Estimated by a model fitted to DFT

crystal  functional  remark  work of separation W$_{sep}$ [J m⁻²]
Pm-3m TmIn3(110) on I4/mmm In(001)  ML-estimated r2SCAN+rVV10  -  1.42
monoclinic Li$_3$TaO$_4$(001)/tetragonal Ba$_2$CaWO$_6$(110)  ML-estimated r2SCAN+rVV10  -  1.94
tetragonal MoO$_2$(100)/zircon-type CaCrO$_4$(110)  ML-estimated r2SCAN+rVV10  this method failed a lab check: work of separation  0.44
anti-ThCr2Si2-type Gd$_2$BiO$_2$(001)/cubic Li$_2$Te(111)  ML-estimated r2SCAN+rVV10  this method failed a lab check: work of separation  0.79
tetragonal Zr$_2$Ni(211)/cubic ZrRu(110)  ML-estimated r2SCAN+rVV10  -  3.97
M'-GdTaO$_4$(001)/orthorhombic PdSe$_2$(001)  ML-estimated r2SCAN+rVV10  -  0.32
cubic V$_3$Sb(110)/tetragonal Ba$_2$CaWO$_6$(112)  ML-estimated r2SCAN+rVV10  this method failed a lab check: work of separation  2.5
Pm-3m NdZn(110) on P-62m TaN(10-10)  ML-estimated r2SCAN+rVV10  -  3.37
bcc V(100)/D8m V$_5$Si$_3$(100)  ML-estimated r2SCAN+rVV10  -  4.78
cubic LaZn(110)/hexagonal ZnO(10-10)  ML-estimated r2SCAN+rVV10  this method failed a lab check: work of separation  2.56
cubic NaBr(100)/tetragonal Cu$_2$HgSiTe$_4$(001)  ML-estimated r2SCAN+rVV10  -  0.31
tetragonal Nb$_3$B$_2$(111)/orthorhombic PdGe(101)  ML-estimated r2SCAN+rVV10  -  3.42